# A fitted model's guesses for known or invented materials (not calculations)

When the (001) surface of Ti2CrGe6 (C222) is calculated with an ML model of the study of adsorption in HSE06+D4 (starting from r2SCAN's structures), the F adsorption energy (HSE06+D4) is -1.24 eV.
When amorphous SiO₂/HfO₂ with a mixed-oxide dipole layer (75% Mo, 25% Rb) is calculated with ML-r²SCAN (remark: a learned potential made the glass; this method failed a lab check; the HfO2 is largely crystalline), the ΔVT is -0.929 V.
When Ca3Ce2TiN6 (C2/m) is calculated with ML-r²SCAN, the mh is 1.18 m0.
We ran ML-r2SCAN+rVV10 on melt-quenched amorphous indium tin magnesium oxide (In₀.₄₆Sn₀.₃₂Mg₀.₂₂O₁.₅₅) (remark: a learned potential made the glass) and found that its E-modulus is 118 GPa.
We ran ML-r²SCAN on ZnSi on amorphous ZrO2 (remark: a learned potential made the glass; this method failed a lab check) and found that its effective work function (EWF) is 3.92 eV.
We ran ML-r2SCAN+rVV10 on FrErCdSe3 (Cmcm) (at 300 K) and found that its monoisotopic lattice thermal conductivity is 1.23 W m-1 K-1.
We ran ML-r²SCAN on a La₃Ru gate on a-Al₂O₃, with 4.5 O/nm² at the interface (remark: a learned potential made the glass; this method failed a lab check) and found that its effective work function (EWF) is 3.12 eV.
We ran ML-r2SCAN+rVV10 on a film of Cu₃Au(111) on MoB₂(101̄4) (remark: this method failed a lab check) and found that its interfacial work of separation is 2.98 J/m^2.
We ran ML-r2SCAN with HSE06 band edges on a gallium self-interstitial in AgCdGaF₆ (P3̄1c, No. 163) (at the defect's most favorable μ limit) (remark: further charges may be stable) and found that its formation energy ΔEf with the Fermi level at the center of the bandgap is 3.67 eV.
We ran ML-r2SCAN+rVV10 on Na₇NpCl₇F₅ (P2₁2₁2₁, No. 19) and found that its predicted band gap Eg is 0.98 eV.
We ran ML-r2SCAN with HSE06 band edges on Ti3Pt on InAs(110) (remark: this method failed a lab check) and found that its Schottky barrier height for electrons is -0.47 eV.
We ran ML-r²SCAN on melt-quenched amorphous gallium indium tin hafnium oxide (Ga₀.₄₁In₀.₂₃Sn₀.₂₁Hf₀.₁₅O₁.₆₈) (remark: a learned potential made the glass) and found that its static relative permittivity is 14.5.